A fitted model's guesses for real and hypothetical materials.

When orthorhombic Li8Ag12Po5Au12 (Cmcm, orthorhombic) is calculated with ML-DFT (r2SCAN), the P-wave velocity V_P is 2.93 km/s.
We ran ML-DFT (r2SCAN) on MnPd5Ag2 (P-3m1) and found that its P-wave velocity V_P is 4.46 km/s.
When hexagonal W2BAl (P6_3/mmc, hexagonal) is calculated with ML-DFT (r2SCAN), the P-wave velocity V_P is 5.76 km/s.
We ran ML-DFT (r2SCAN) on monoclinic Ir3Rh3Sc2B4 (P2/m, monoclinic) and found that its P-wave velocity V_P is 6.09 km/s.
When tetragonal Ca5LaH3Pb3 (P4_2/nnm, tetragonal) is calculated with ML-DFT (r2SCAN), the P-wave velocity V_P is 3.75 km/s.
We ran ML-DFT (r2SCAN) on tetragonal Ta2GaO6 (P4_2/mnm, tetragonal) and found that its P-wave velocity V_P is 6.70 km/s.
We ran ML-DFT (r2SCAN) on tetragonal InCuSi3HgRh4 (I-42m, tetragonal) and found that its P-wave velocity V_P is 4.81 km/s.
When monoclinic CaCsC4 (C2/m, monoclinic) is calculated with ML-DFT (r2SCAN), the P-wave velocity V_P is 4.94 km/s.